Read every value below as a machine-learned estimate of what the stated method would give, not as a calculation or measurement. Some random noise has been added.

The predicted capture energy (drop in energy on adding one neutral interstitial to the neutral cluster) for the defect in elemental silicon (Si) made by adding an extra copper atom between lattice sites to a vacant site bordered by two Se in substitutional positions, using ML-estimated DFT-HSE06, is about 2.78 eV.
Property: complex binding energy (neutral pair from neutral constituents, positive means attraction); system: vanadium on a lattice site neighboring Fe at an interstitial site in α-germanium; ML-estimated DFT-HSE06 value: 1.90 eV.
In the ML-estimated DFT-HSE06 description of one zirconium atom in an interstitial position bound to a vacancy with two N on neighbouring lattice sites in silicon, the attachment energy (one extra neutral interstitial joining a neutral cluster, positive if bound) is about 3.4 eV.
This section concerns elemental silicon-I containing one tantalum atom in an interstitial position attached to the vacancy-dopant cluster Mg3V (remark: all defects neutral), whose interstitial-to-cluster binding energy in ML-estimated DFT-HSE06 is 2.5 eV.
For the trap binding energy (last interstitial only, all species neutral, positive if trapped) for a vacant site bordered by four Bi in substitutional positions in diamond-cubic Ge (Fd-3m) with the iron interstitial attached, the ML-estimated DFT-HSE06 value is 0.9 eV.
For Al on Ge's site next to Sc on Si's site in zinc-blende SiGe (F-43m, an ordered alloy), the binding energy (positive if they attract) (between neutral defects) at the ML-estimated DFT-HSE06 level of theory is 0.69 eV.
For Cr on Si's site next to interstitial Cu in zinc-blende SiGe (F-43m, an ordered alloy), ML-estimated DFT-HSE06 gives the binding energy (positive if they attract) (between neutral defects) as 1.9 eV.
